| Compound | Symmetry | Case | Theory | E_vac − E_VBM [eV] |
|---|---|---|---|---|
| silver scandium tungsten oxide AgScW2O8 | P2/c | (1 0 0) surface, from the bulk band edges | ML-HSE06 | 6.03 |
| Rb3BiTe3 | P213 | (100) surface, from the bulk band edges | ML-HSE06 | 4.48 |
| Gd4Ga2O9 | P21/c | (10-1) surface, from the bulk band edges | ML-r2SCAN+U | 6.13 |
| In2Mo3O12 | R-3c | (11-20) surface, from the bulk band edges | ML-r2SCAN+rVV10 | 9.83 |
| Li6Sb2O7 | P-1 | (1-20) surface, from the bulk band edges | ML-r2SCAN | 5.34 |
| strontium monoselenide (SrSe) | Pm-3m | (1 1 0) surface, from the bulk band edges | ML-r2SCAN+rVV10 | 4.05 |
| barium hafnium oxide Ba3Hf2O7 | I4/mmm | (0 0 1) surface, from the bulk band edges | ML-HSE06 | 4.60 |
| strontium cobalt fluoride Sr2CoF6 | P21/c | (1 0 0) surface, from the bulk band edges | ML-r2SCAN+U | 5.54 |
| lithium ytterbium oxide (LiYbO2) | Pnn2 | (3 1 0) surface, from the bulk band edges | ML-HSE06 | 6.00 |
| zirconium niobium tungsten nitride ZrNbWN5 | Pmmn | (0 0 1) surface, from the bulk band edges | ML-HSE06 | 6.86 |
| silver chromium dioxide (AgCrO2) | R-3m | (11-20) surface, from the bulk band edges | ML-HSE06 | 5.48 |
| K18SbP5 | P-6m2 | (11-22) surface, from the bulk band edges | ML-HSE06 | 2.14 |
| LuLiGeO4 | Pnma | (1 0 0) surface, from the bulk band edges | ML-r2SCAN | 5.76 |
| CsH4PO8S | P21 | (1 0 1) surface, from the bulk band edges | ML-HSE06 | 8.35 |
| yttrium aluminum molybdenum oxide Y16AlMo7O48 | P212121 | (0 1 1) surface, from the bulk band edges | ML-HSE06 | 7.13 |
| CoTlPO4 | P21 | (1 1 -1) surface, from the bulk band edges | ML-HSE06 | 6.71 |
| calcium metagermanate (CaGeO3) | P21/c | (0 1 0) surface, from the bulk band edges | ML-r2SCAN | 7.00 |
| CaZrO3 | R-3 | (10-11) surface, from the bulk band edges | ML-HSE06 | 6.97 |
| sodium iron molybdenum oxide Na3FeMo2O9 | R3m | (11-20) surface, from the bulk band edges | ML-r2SCAN | 7.23 |
| barium lutetium silver telluride BaLuAgTe3 | P21/m | (0 0 1) surface, from the bulk band edges | ML-r2SCAN+rVV10 | 4.79 |
| Ca2FeGaO5 | Pnma | (100) surface, from the bulk band edges | ML-HSE06 | 6.22 |
| BaSr5S6 | C2/m | (130) surface, from the bulk band edges | ML-HSE06 | 5.07 |
| barium strontium silver oxide BaSrAg2O3 | Cc | (0 0 1) surface, from the bulk band edges | ML-r2SCAN | 3.51 |
| cesium cadmium fluoride Cs3CdF5 | I4/mcm | (1 1 0) surface, from the bulk band edges | ML-HSE06 | 6.67 |
| iron copper oxide FeCuO2 | P63/mmc | (10-10) surface, from the bulk band edges | ML-r2SCAN | 5.32 |
| cesium cobalt iodide Cs3CoI5 | I4/mcm | (2 1 1) surface, from the bulk band edges | ML-r2SCAN+U+rVV10 | 5.78 |
| Cd6TeSe5 | P3m1 | (10-11) surface, from the bulk band edges | ML-r2SCAN | 5.71 |
| La3SbO3 | Fmmm | (111) surface, from the bulk band edges | ML-r2SCAN | 2.79 |
| gadolinium orthovanadate (GdVO4) | I41/a | (1 2 1) surface, from the bulk band edges | ML-HSE06 | 8.33 |
| tetragonal niobium oxide phosphate | - | (1 1 1) surface, from the bulk band edges | ML-r2SCAN | 9.06 |
| aluminium trifluoride (AlF3) | R-3c | (10-14) surface, from the bulk band edges | ML-HSE06 | 12.06 |
| Al2GeO5 | Cmcm | (0 1 0) surface, from the bulk band edges | ML-HSE06 | 9.59 |